| formula | method | remark | formation energy E_f [eV atom⁻¹] |
|---|---|---|---|
| amorphous Se74Ge12Nb10Al4 oxide | ML-r²SCAN+rVV10 | a learned potential made the glass | -1.4 |
| a-Al66Lu15H15N4 (mass density 2.309 g cm⁻³) | ML-r²SCAN+rVV10 | a learned potential made the glass | -0.2 |
| a-Al53C47 (mass density 2.501 g cm⁻³) | ML-r²SCAN+rVV10 | a learned potential made the glass | 0.1 |
| amorphous Sb21In6Ge6Se67 | ML-r²SCAN+rVV10 | a learned potential made the glass | -0.2 |
| amorphous Ni80Zr20 oxide | ML-r²SCAN+rVV10 | a learned potential made the glass | -2.1 |
| amorphous Sn52W42Ga6 oxide | ML-r²SCAN+rVV10 | a learned potential made the glass | -2.0 |
| a-Zr60H35O5 (mass density 2.349 g cm⁻³) | ML-r²SCAN+rVV10 | a learned potential made the glass | -0.5 |
| amorphous B38Si30Hf21Ti11 oxide | ML-r²SCAN+rVV10 | a learned potential made the glass | -3.0 |
| amorphous Y84Sc16 oxynitride with 12% N | ML-r²SCAN+rVV10 | a learned potential made the glass | -3.5 |
| a-Y2O3-TiO2-HfO2 (molar ratio 34.2:47:18.8) | ML-r²SCAN+rVV10 | a learned potential made the glass | -3.7 |
| a-Sb42Se39Ge19 | ML-r²SCAN+rVV10 | a learned potential made the glass | 0.0 |
| amorphous Fe88La12 oxide | ML-r²SCAN+rVV10 | a learned potential made the glass | -2.3 |
| amorphous Bi36Ba25Ni25Co14 oxide | ML-r²SCAN+rVV10 | a learned potential made the glass | -1.8 |
| a-Zr0.74Ba0.26O1.42N0.21 | ML-r²SCAN+rVV10 | a learned potential made the glass | -3.3 |
| amorphous La59Ni26Nb15 oxide | ML-r²SCAN+rVV10 | a learned potential made the glass | -3.2 |
| a-SiO2-WO3-GeO2-TiO2 (molar ratio 52:23:18:7) | ML-r²SCAN+rVV10 | a learned potential made the glass | -2.5 |
| amorphous W66La21Pt13 | ML-DFT-r2SCAN | a learned potential made the glass | 0.2 |
| a-In2O3-Bi2O3 (molar ratio 54:46) | ML-r²SCAN+rVV10 | a learned potential made the glass | -1.6 |
| amorphous Sr62Ge38 oxide | ML-r²SCAN+rVV10 | a learned potential made the glass | -2.7 |
| a-La2O3-Sc2O3-HfO2 (molar ratio 38.7:22.6:38.7) | ML-r²SCAN+rVV10 | a learned potential made the glass | -3.8 |
| amorphous Al57Ge30Ta13 oxide | ML-r²SCAN+rVV10 | a learned potential made the glass | -2.7 |
| amorphous Cu61Bi39 oxide | ML-r²SCAN+rVV10 | a learned potential made the glass | -1.1 |
| Bi62Co38 metallic glass | ML-DFT-r2SCAN | a learned potential made the glass | 0.3 |
| amorphous H32N34B12Si22 at 1.967 g/cm³ | ML-r²SCAN+rVV10 | a learned potential made the glass | -0.7 |